According to an ML model of a dielectric-dependent hybrid + spin-orbit coupling, an AgNbO₃/Y₀.₅La₀.₅LuO₃ heterostructure, strained to PrScO₃ (001) (remark: this method failed a lab check) has a CBM of La₀.₅Y₀.₅LuO₃ relative to AgNbO₃ of 3.93 eV.